# Estimates from a network trained on simulations for real and hypothetical materials (not first-principles results)

[ML-GGA-PBEsol] Nb₄W₅Bi (P4/m): estimated band gap = 0.00 eV
[ML-r2SCAN+rVV10] Si₂₆H₃₉Cl₂N₂O₄In (P1̄): estimated band gap = 2.90 eV
[ML-r²SCAN] Sr₃Mg₂Ag₄ (C2/m): estimated band gap = 0.00 eV
[ML-r²SCAN] LiSrN (P6̄m2): estimated band gap = 0.79 eV
[ML-r2SCAN+U] Y₂Ni₂O₅ (P2/m): estimated band gap = 2.65 eV
[ML-r²SCAN] Be₃MoN₄ (Pmn2₁): estimated band gap = 2.86 eV
[ML-r²SCAN] Sc4IrCu2In (R-3m): estimated band gap = 0.00 eV
[ML-optB86b-vdW] ThHg₂ (P6₃/mmc): estimated band gap = 0.00 eV
[ML-GGA-PBEsol] La2Y4Cu9Ge10As5 (Ibam): estimated band gap = 0.00 eV
[ML-r²SCAN] Pb₂AmF₈ (C2/m): estimated band gap = 0.71 eV
[ML-r²SCAN] Yb2Zr6Si9Sn3Pt (R3m): estimated band gap = 0.00 eV
[ML-r²SCAN] Ba2Rh2Sn (Immm): estimated band gap = 0.00 eV